Calculated results with some random noise added

1. HfZrO4 (Pc), O vacancy immediately neighbouring the Si-on-Hf substitution, an ordered alloy: approximate HSE06 fixed-charge binding energy for Si_Hf(0) + v_O(0) → Si_Hf–v_O(0) 0.67 eV
2. quartz (SiO2) (P3221), Cu interstitial beside C on the O site: approximate HSE06 (remark: C_O–Cu_i(+3) may not be converged; the host may rearrange around C_O–Cu_i(+3)) E(+3/+2) − E_VBM 0.11 eV
3. c-Si, one Se atom in place of a host Si atom in the first coordination shell of Sb occupying one Si site: approximate HSE06 reaction energy gain for Sb_Si(+1) + Se_Si(+1) → Sb_Si–Se_Si(+2) 0.04 eV
4. monoclinic HfO2, C_O substitution paired with Sr on the Hf site: approximate HSE06 binding energy (positive if they attract) (C_O(-2) + Sr_Hf(-2) → C_O–Sr_Hf(-4)) -1.9 eV
5. α-Al2O3, complex of a Ge atom occupying an Al site and a Ge atom occupying an Al site: approximate HSE06 binding energy (positive if they attract) (Ge_Al(-1) + Ge_Al(-1) → Ge_Al–Ge_Al(-2)) -0.12 eV
6. wurtzite GaN, P substituting for N next to Sc on the Ga site: approximate HSE06 (remark: P_N–Sc_Ga(+6) can rearrange into a lower defect; P_N–Sc_Ga(+6) may not be converged) location of ε(+6/+1) above the valence band edge 0.16 eV
7. wurtzite AlN, substitutional C on the N sublattice paired with a Sc_Al substitution: approximate HSE06 (remark: C_N–Sc_Al(+4) may not be converged) location of ε(+4/+3) above the valence band edge 0.02 eV
8. β-Ga2O3, substitutional nitrogen on the oxygen sublattice next to a vacancy on the oxygen site: approximate HSE06 binding energy of the -1 complex 0.52 eV